Surrogate-model predictions

Pm-3m LaCd(110) on Pm-3m ThRh3(110) / ML-estimated r2SCAN+rVV10 / work of separation 4.1 J/m²
Ni3Sn4(001)/HoTl(110) stack / ML-estimated r2SCAN+rVV10 / work of separation 2.2 J/m²
nickel monoboride (110)/niobium diboride (0001) stack / ML-estimated r2SCAN+rVV10 / work of separation 5 J/m²
YPd3(111)/tantalum disulfide (0001) stack / ML-estimated r2SCAN+rVV10 / work of separation 2.1 J/m²
molybdenum monocarbide (10-11)/titanium dioxide (100) [P42/mnm] stack / ML-estimated r2SCAN+rVV10 (remark: this method failed a lab check: work of separation) / work of separation 1.7 J/m²
PdCu3(110)/zinc hexafluorostannate (01-12) stack / ML-estimated r2SCAN+rVV10 (remark: this method failed a lab check: work of separation) / work of separation 0.7 J/m²
chromium(111)/TiRu(111) stack / ML-estimated r2SCAN+rVV10 / work of separation 5.8 J/m²
Be(0001) on N-ended Ta2N(11−21) (ε-Fe2N structure) / ML-estimated r2SCAN+rVV10 (remark: this method has passed no lab check, and failed one on pairs that react) / work of separation 2.7 J/m²
tetraindium triselenide (100)/Rb2HgO2(101) stack / ML-estimated r2SCAN+rVV10 / work of separation 0.7 J/m²
cubic lanthanum(111)/aluminum nitride (0001)B stack / ML-estimated r2SCAN+rVV10 (remark: this method failed a lab check: work of separation) / work of separation 2.6 J/m²
thorium oxyselenide (001)/barium zirconate (110) stack / ML-estimated r2SCAN+rVV10 / work of separation 1.1 J/m²
platinum(111)/Cu3Au(110) stack / ML-estimated r2SCAN+rVV10 / work of separation 3.5 J/m²
cobalt(0001) coating on FeB-type titanium monoboride (210) / ML-estimated r2SCAN+rVV10 (remark: this method has passed no lab check, and failed one on pairs that react) / work of separation 4.6 J/m²
rhenium(0001) coating on rock salt-type hafnium nitride (001) / ML-estimated r2SCAN+rVV10 (remark: this method has passed no lab check, and failed one on pairs that react) / work of separation 3.5 J/m²
Pnnm PtGe2(101) on Pnma ZrPtGe(001) / ML-estimated r2SCAN+rVV10 / work of separation 2.4 J/m²
Pd(111) on TiSi(110) (FeB structure) / ML-estimated r2SCAN+rVV10 (remark: this method has passed no lab check, and failed one on pairs that react) / work of separation 3.9 J/m²